# Estimates from a network trained on simulations for materials that may not exist

FeRh4Al2Ge (iron rhodium aluminum germanide) (#123) by ML-r²SCAN => sunlight absorbed by an opaque piece 48.2 %
Y2Fe2Ge2C (#12) by ML-r²SCAN => log moment slope with log volume 1.43
Ir2Ru2O7 (Fd-3m), neutral O vacancy, O-rich by ML-r²SCAN => unrelaxed formation energy 3.66 eV
VSi3 (vanadium silicide) (#64) by ML-r²SCAN => density 4.11 g/cm³